# Values estimated by a neural network for real and hypothetical materials (not first-principles results)

| Crystal | Space group | Method | Valence spin splitting coefficient α [eV Å] |
|---|---|---|---|
| BiO₈Sc₂Ta | No. 65 | ML-r2SCAN with spin–orbit coupling | 0.000 |